Values estimated by a neural network (not calculations)

We ran an ML model of a learned potential on amorphous Sb18Ge14S68 and found that its density is 3.16 g/cm3.
We ran ML-r²SCAN on InNi4Gd (space group F-43m, No. 216) and found that its rigidity modulus is 58 GPa.
We ran ML-r²SCAN on a dilute Cu impurity in zirconium (space group Fd-3m, No. 227) and found that its enthalpy of dissolution of the solute from its elemental form is 0.52 eV.
When AlHg2AgS4 (space group Pc, No. 7) (temperature: 300) is calculated with ML-r²SCAN+rVV10, the Tr(κ_L)/3 of the isotopically pure material at 300 K (BTE, r2SCAN functional) is 0.35 W/(m·K).
We ran ML-r²SCAN on Pt12Lu2P7 (space group P4/mmm, No. 123) and found that its plasma frequency ω_p is 2.94 eV.
When amorphous Al58B42 oxynitride with 23% N is calculated with ML-r²SCAN with HSE06's shift (remark: a learned potential made the glass; this method failed a lab check), the predicted E_Tauc is 5.47 eV.
We ran ML-r²SCAN on Cr3Ru deposited on a-SiO2 (remark: a learned potential made the glass) and found that its unrelaxed work of separation is 1.46 J/m2.
We ran ML-r²SCAN+U on Mo2Al4O9 (space group C2/m, No. 12) and found that its electron band mass is 1.21 mₑ.